Calculated results with some random noise added

According to approximate HSE06, substitutional Y on the Al sublattice beside Y in place of one Al atom in α-Al2O3 has a 0/-1 level relative to the VBM of 8.28 eV. At the approximate HSE06 level, O on N's site next to Sn on Ga's site in hexagonal GaN shows a charge-conserving binding energy for O_N(+1) + Sn_Ga(+1) → O_N–Sn_Ga(+2) of -0.97 eV. At the approximate HSE06 level, sulfur on the oxygen site next to a hydrogen atom at an interstitial site in β-Ga2O3 shows a charge transition level (+3/+1) below the conduction band minimum of 2.59 eV. At the approximate HSE06 level, the Hf_Si substitutional defect immediately neighbouring substitutional Si on the N site in β-Si3N4 in P63/m shows a ε(-1/-2) above the valence band maximum of 4.5 eV. At the approximate HSE06 level, a Ge_La substitution paired with Y at a La site in hexagonal La2O3 (remark: the host may rearrange around Ge_La–Y_La(-3)) shows a pair binding energy at total charge -3 of -0.31 eV. According to approximate HSE06, Be at a site normally held by B directly beside H at an interstitial site in BN in F-43m has a binding energy with the Fermi level at the valence band's top of 1.62 eV. According to approximate HSE06, the V_Ge-V_O pair in rutile GeO2 in P42/mnm (remark: the host may rearrange around v_Ge–v_O(+1); v_Ge–v_O can rearrange into a lower defect; the host may rearrange around v_Ge(-1); v_Ge can rearrange into a lower defect) has a binding energy (positive if they attract) (v_Ge(-1) + v_O(+2) → v_Ge–v_O(+1)) of 2.84 eV. At the approximate HSE06 level, the -1 state of N_As + V_As complex in zinc-blende AlAs shows a migration barrier (in all three dimensions) of 2.05 eV. According to approximate HSE06, the nearest-neighbour pair of interstitial F and a single B atom replacing Ge in germanium has a E_C − ε(0/-2) of -0.25 eV. According to approximate HSE06, a complex of a single Ti atom replacing Hf and Si at a site normally held by Hf at nearest-neighbour separation in hafnon, HfSiO4 has a binding energy (positive if they attract) (Si_Hf(-2) + Ti_Hf(-1) → Si_Hf–Ti_Hf(-3)) of -0.16 eV. At the approximate HSE06 level, the Lu_Hf substitutional defect and Al at a site normally held by Hf side by side in baddeleyite-type HfO2 (remark: the host may rearrange around Al_Hf–Lu_Hf(0)) shows a binding energy (positive if they attract) (Al_Hf(0) + Lu_Hf(0) → Al_Hf–Lu_Hf(0)) of 1.01 eV. According to approximate HSE06, a complex of one N atom in an interstitial position and C at a site normally held by Si at nearest-neighbour separation in 4H-SiC (remark: C_Si–N_i(0) can rearrange into a lower defect; C_Si–N_i can rearrange into a lower defect; N_i can rearrange into a lower defect) has a binding energy in the neutral charge state of 1.75 eV. At the approximate HSE06 level, an interstitial H atom in the first coordination shell of an extra F atom between lattice sites in monoclinic ZrO2 (remark: F_i–H_i can rearrange into a lower defect; F_i(+1) can rearrange into a lower defect; F_i can rearrange into a lower defect) shows a complex binding energy with E_F at the host's own trapped hole's level of -0.35 eV. According to approximate r2SCAN, mobile interstitial Co, q = +1 in SiGe (ordered zinc-blende, unpaired electrons: 2) has a kinetic barrier to long-range diffusion (in all three dimensions) of 1.18 eV. At the approximate HSE06 level, a nearest-neighbor pair of a Cr atom at an interstitial site and substitutional In on the Si sublattice in diamond cubic Si in Fd-3m shows a pair binding energy for a Fermi level at the conduction band's bottom of 0.8 eV. At the approximate HSE06 level, the nearest-neighbour configuration of one N atom in place of a host O atom and a vacancy left by a missing O atom in HfZrO4 in Pc (an ordered alloy) (remark: a level of N_O–v_O may be missing) shows a binding energy (attraction positive) for N_O(-1) + v_O(0) → N_O–v_O(-1) of 0.12 eV. At the approximate HSE06 level, a nearest-neighbor pair of a fluorine atom at an interstitial site and an Al_Si substitution in α-quartz SiO2 (remark: Al_Si–F_i can rearrange into a lower defect; F_i can rearrange into a lower defect) shows a Fermi-level-dependent binding energy at the conduction band's bottom of -0.64 eV. At the approximate HSE06 level, F on O's site next to a vacancy of Mg in B1 MgO shows a binding energy of the +1 complex of 0.7 eV. At the approximate HSE06 level, a complex of substitutional calcium on the lanthanum sublattice and a vacancy on the oxygen site in rhombohedral perovskite LaAlO3 shows a binding energy associated with Ca_La(-1) + v_O(+1) → Ca_La–v_O(0) of 0.05 eV. According to approximate HSE06, the V_O-V_Si complex in sinoite (Si2N2O) (remark: v_O–v_Si(-3) may not be converged; v_O–v_Si(-4) may not be converged) has a ε(-3/-4) − E_V of 5.63 eV. According to approximate r2SCAN, La on interstitial sites [+3] in rutile TiO2 (remark: The r2SCAN search in the smaller supercell gave a path whose top lies 0.3 eV above this path's highest saddle in that same cell; r2SCAN's barrier changed by -0.38 eV from the smaller supercell to the larger, so it may not be converged in the cell's size; In r2SCAN a form with the displaced host atom further from the guest, or the host further rearranged, lies up to 0.7 eV below the lowest compact form) has a migration barrier (in all three dimensions) of 1.86 eV. At the approximate r2SCAN level, Hf(Sc) diffusing via V(Sc) carrying total charge -2 in Sc2O3 (bixbyite) shows a kinetic barrier to long-range diffusion (in all three dimensions) of 3.25 eV. According to approximate HSE06, a nearest-neighbor pair of a N interstitial and substitutional B on the Al sublattice in wurtzite AlN (remark: the host may rearrange around B_Al–N_i(-3); B_Al–N_i(-3) may not be converged) has a position of the -1/-3 level above the VBM of 4.96 eV. At the approximate HSE06 level, a nearest-neighbor pair of a Hf atom occupying an In site and F at an O site in InGaZnO4 in P2/m (an ordered alloy) shows a E_B (neutral) of 0.14 eV. At the approximate HSE06 level, an extra, interstitial H atom beside a missing C atom in cubic diamond (C) shows a thermodynamic charge transition level (-1/-2) from the valence band of 4.41 eV. According to approximate HSE06, the As_Te-Cl_Te complex in zinc-blende CdTe has a binding energy (attraction positive) for As_Te(-1) + Cl_Te(+1) → As_Te–Cl_Te(0) of 0.33 eV. According to approximate HSE06, a nearest-neighbor pair of Nb in place of one Sn atom and substitutional Ga on the Sn sublattice in rutile SnO2 has a complex binding energy for total charge 0 of 0.59 eV. According to approximate HSE06, the Mg_Cu-Mg_Cu complex in cuprite Cu2O (remark: the host may rearrange around Mg_Cu–Mg_Cu(0)) has a pair binding energy (Mg_Cu(0) + Mg_Cu(0) → Mg_Cu–Mg_Cu(0)) of 1.42 eV.